Estimated by a model fitted to DFT

Task: estimate the ML-HSE06 result for the (Mn_i + Sc_Hf) complex in polar orthorhombic HfO2 (Pca21, No. 29).
Answer: E_b (Sc_Hf^{-} + Mn_i^{+} → (Sc_Hf–Mn_i)^{0}, positive means attraction) 0.48 eV